Within ML-r²SCAN+rVV10, amorphous As24Se52Te24 (remark: a learned potential made the glass) is found to have an elastic modulus of 15.6 GPa. Within ML-r2SCAN, amorphous Fe75W18B7 (remark: a learned potential made the glass; the modulus is about 15% above a fully relaxed glass's) is found to have an elastic modulus of 163 GPa. amorphous La0.72Hf0.28OxNy (N/(N+O) = 0.3) was studied in ML-r²SCAN+rVV10 (remark: a learned potential made the glass), where its elastic modulus equals 85 GPa. Within ML-r²SCAN+rVV10, amorphous Hf36Nb31Zr21Al12 oxide (remark: a learned potential made the glass) is found to have an elastic modulus of 120 GPa. Within ML-r²SCAN+rVV10, amorphous As32Ge15S22Se31 (remark: a learned potential made the glass) is found to have an elastic modulus of 17.1 GPa. amorphous Si0.47B0.28Al0.25OxNy (N/(N+O) = 0.32) was studied in ML-r²SCAN+rVV10 (remark: a learned potential made the glass), where its elastic modulus equals 112 GPa. amorphous Si0.89Ge0.11O2 was studied in ML-r²SCAN+rVV10 (remark: a learned potential made the glass), where its elastic modulus equals 65 GPa. amorphous Zn0.62B0.38O1.19 was studied in ML-r²SCAN+rVV10 (remark: a learned potential made the glass), where its elastic modulus equals 76 GPa. Within ML-r²SCAN+rVV10, amorphous Y0.89Hf0.08Ti0.03O1.555 (remark: a learned potential made the glass) is found to have an elastic modulus of 116 GPa. Within ML-r²SCAN+rVV10, amorphous Al0.58B0.33Ca0.09OxNy (N/(N+O) = 0.2) (remark: a learned potential made the glass) is found to have an elastic modulus of 118 GPa. Within ML-r²SCAN+rVV10, amorphous Zn0.63Ga0.2Hf0.17O1.27 (remark: a learned potential made the glass) is found to have an elastic modulus of 102 GPa. Within ML-r²SCAN+rVV10, amorphous Al0.39Zr0.34P0.16Sr0.11O1.775 (remark: a learned potential made the glass) is found to have an elastic modulus of 101 GPa. amorphous Fe50Ta50 oxynitride with 12% N was studied in ML-r²SCAN+rVV10 (remark: a learned potential made the glass), where its elastic modulus equals 102 GPa. Within ML-r2SCAN, amorphous N49B25Ca26 (remark: a learned potential made the glass; the modulus is about 15% above a fully relaxed glass's) is found to have an elastic modulus of 71 GPa. Within ML-r²SCAN+rVV10, amorphous Ti44Hf41Al15 oxide (remark: a learned potential made the glass) is found to have an elastic modulus of 138 GPa. amorphous Si46Zr27Ca20Cu7 oxide was studied in ML-r²SCAN+rVV10 (remark: a learned potential made the glass), where its elastic modulus equals 82 GPa. Within ML-r²SCAN+rVV10, amorphous B56Si44 oxynitride with 49% N (remark: a learned potential made the glass) is found to have an elastic modulus of 99 GPa. B16Co18Mo66 glass was studied in ML-r2SCAN (remark: a learned potential made the glass; the modulus is about 15% above a fully relaxed glass's), where its elastic modulus equals 197 GPa. amorphous As14Ge50Se36 was studied in ML-r²SCAN+rVV10 (remark: a learned potential made the glass), where its elastic modulus equals 38.2 GPa. Within ML-r²SCAN+rVV10, amorphous C0.57Si0.31H0.12 (mass density 2.300 g cm⁻³) (remark: a learned potential made the glass) is found to have an elastic modulus of 179 GPa. Within ML-r²SCAN+rVV10, amorphous La55Y20Hf14Zr11 oxide (remark: a learned potential made the glass) is found to have an elastic modulus of 97 GPa. Within ML-r²SCAN+rVV10, amorphous Al67Y18Si15 oxide (remark: a learned potential made the glass) is found to have an elastic modulus of 125 GPa. Within ML-r²SCAN+rVV10, amorphous La3Mg69N25O3 (mass density 1.902 g cm⁻³) (remark: a learned potential made the glass) is found to have an elastic modulus of 66 GPa. Within ML-r²SCAN+rVV10, amorphous Hf0.68Si0.26La0.06OxNy (N/(N+O) = 0.39) (remark: a learned potential made the glass) is found to have an elastic modulus of 144 GPa.